Estimated by a model fitted to DFT

| Crystal | Functional | Remark | Result |
|---|---|---|---|
| Fm-3m NiSi2(111) on I4/mmm Gd2BiO2(001) | surrogate r²SCAN+rVV10 | - | work per unit area to separate the interface into two free surfaces 2.39 J/m² |
| film of α-Pt₂Si(101) on orthorhombic Te₂SO₇(110) | surrogate r²SCAN+rVV10 | this method failed a lab check: work of separation | work per unit area to separate the interface into two free surfaces 0.69 J/m² |
| film of monoclinic HfZrO₄(001) [ferroelectric hafnia (100)] on ferroelectric orthorhombic HfO₂(110) | surrogate r²SCAN+rVV10 | - | work per unit area to separate the interface into two free surfaces 2.37 J/m² |
| Fm-3m Fe3Si(111) on Fm-3m CdO(100) | surrogate r²SCAN+rVV10 | this method failed a lab check: work of separation | work per unit area to separate the interface into two free surfaces 2.64 J/m² |
| F-43m NbFeSb(110) on P-3m1 MgI2(0001) | surrogate r²SCAN+rVV10 | - | work per unit area to separate the interface into two free surfaces 0.25 J/m² |
| film of cubic InP(110) on orthorhombic LaScO₃(100) | surrogate r²SCAN+rVV10 | - | work per unit area to separate the interface into two free surfaces 1.29 J/m² |
| film of WC-type MoP(0001) on hexagonal BeO(10-10) | surrogate r²SCAN+rVV10 | this method failed a lab check: work of separation | work per unit area to separate the interface into two free surfaces 1.53 J/m² |
| Fm-3m Ir(110) on I-42d CuInSe2(110) | surrogate r²SCAN+rVV10 | this method failed a lab check: work of separation | work per unit area to separate the interface into two free surfaces 2.56 J/m² |
| Pnnm CuSe2(001) on C2/c GdNbO4(110) | surrogate r²SCAN+rVV10 | this method failed a lab check: work of separation | work per unit area to separate the interface into two free surfaces 0.65 J/m² |
| film of bcc Ta(110) on tetragonal La₂Pd₂O₅(111) | surrogate r²SCAN+rVV10 | this method failed a lab check: work of separation | work per unit area to separate the interface into two free surfaces 4.15 J/m² |
| film of fcc Al(110) on kagome CoSn(10-10) | surrogate r²SCAN+rVV10 | - | work per unit area to separate the interface into two free surfaces 2.61 J/m² |
| film of α-Ga(100) on hexagonal LaCu₂(0001) | surrogate r²SCAN+rVV10 | - | work per unit area to separate the interface into two free surfaces 2.63 J/m² |
| film of hexagonal Dy(0001) on tetragonal TaMoN(001) | surrogate r²SCAN+rVV10 | - | work per unit area to separate the interface into two free surfaces 2.63 J/m² |
| F-43m CdTe(111)A on R-3m Sr3P2O8(0001) | surrogate r²SCAN+rVV10 | - | work per unit area to separate the interface into two free surfaces 0.45 J/m² |
| film of delafossite PtCoO₂(0001) on L12 Ni₃Si(111) | surrogate r²SCAN+rVV10 | - | work per unit area to separate the interface into two free surfaces 5.43 J/m² |
| Fm-3m Ir(100) on Fm-3m ErAs(100) | surrogate r²SCAN+rVV10 | - | work per unit area to separate the interface into two free surfaces 3.28 J/m² |
| film of orthorhombic LaRh(010) on antiperovskite Na₃OCl(100) | surrogate r²SCAN+rVV10 | this method failed a lab check: work of separation | work per unit area to separate the interface into two free surfaces 1.12 J/m² |
| film of orthorhombic RuB₂(001) on rhombohedral Sb₂Te₃(0001) | surrogate r²SCAN+rVV10 | this method failed a lab check: work of separation | work per unit area to separate the interface into two free surfaces 1.37 J/m² |
| F-43m DyNiSb(110) on P4/nmm AgLaOS(001) | surrogate r²SCAN+rVV10 | - | work per unit area to separate the interface into two free surfaces 1.87 J/m² |
| Pm-3m TmTl(100) on Pnma K2SO4(001) | surrogate r²SCAN+rVV10 | this method failed a lab check: work of separation | work per unit area to separate the interface into two free surfaces 0.71 J/m² |
| Pt(001)–TiO₂(110) (brookite type) interface | surrogate r²SCAN+rVV10 | this method failed a lab check: a work of adhesion's change between two substrates | reversible work per unit area to separate the interface into two free surfaces 1.07 J/m² |
| Rh(001) on BaO(001) (rock salt structure) | surrogate r²SCAN+rVV10 | this method failed a lab check: a work of adhesion's change between two substrates | reversible work per unit area to separate the interface into two free surfaces 1.32 J/m² |
| film of orthorhombic Ni₂Ge(100) on bcc Ta(110) | surrogate r²SCAN+rVV10 | - | work per unit area to separate the interface into two free surfaces 4.13 J/m² |
| Ce(111)–spinel-type MgAl₂O₄(001) interface | surrogate r²SCAN+rVV10 | this method failed a lab check: a work of adhesion's change between two substrates | reversible work per unit area to separate the interface into two free surfaces 1.14 J/m² |